Estimates for ideal, clean interfaces

Q: What does surrogate r2SCAN+rVV10 give for Mo5Si3 (110) deposited on MgCN2 (01-12) (remark: this method failed a lab check: work of separation)?
A: The interfacial work of separation is 1.12 J m-2.

Task: estimate the surrogate r2SCAN+rVV10 result for V3B2 (100) deposited on SiGe (110) (remark: this method failed a lab check: work of separation).
Answer: interfacial work of separation 3.85 J m-2

Q: What does surrogate r2SCAN+rVV10 give for SrAg5 (0001) deposited on cubic BN (111)A (remark: this method failed a lab check: work of separation)?
A: The interfacial work of separation is 1.65 J m-2.

Task: estimate the surrogate r2SCAN+rVV10 result for Pd7Se4 (010) deposited on Cu3Au (100).
Answer: interfacial work of separation 2.69 J m-2